compound; functional; remark; ε(0)
amorphous hafnium aluminum zirconium lanthanum oxynitride (Hf0.5Al0.26Zr0.15La0.09O0.932N0.596); ML-DFT (r2SCAN); a learned potential made the glass; 21
amorphous B59Ag29Ca12 oxide; ML-DFT (r2SCAN); a learned potential made the glass; 9
a-B0.58Se0.42; ML-DFT (r2SCAN); a learned potential made the glass; 9
amorphous Sb81Bi19 oxide; ML-DFT (r2SCAN); a learned potential made the glass; 18
a-Ga0.48La0.28Ti0.17Y0.07O1.58; ML-DFT (r2SCAN); a learned potential made the glass; 18
a-Pb0.78Li0.22O0.89; ML-DFT (r2SCAN); a learned potential made the glass; 18
amorphous Zr60Ti26Hf8Nb6 oxide; ML-DFT (r2SCAN); a learned potential made the glass; 25
a-InSnGaOx (In:Sn:Ga = 48:39:13); ML-DFT (r2SCAN); a learned potential made the glass; 15
amorphous silicon phosphorus oxynitride (Si0.71P0.29O0.66N0.99); ML-DFT (r2SCAN); a learned potential made the glass; 6.8
amorphous Ga35Zn31Ag18As16 oxide; ML-DFT (r2SCAN); a learned potential made the glass; 12
amorphous Si67Ti33 oxynitride with 25% N; ML-DFT (r2SCAN); a learned potential made the glass; 9
amorphous In95Sn4Ga1 oxide; ML-DFT (r2SCAN); a learned potential made the glass; 16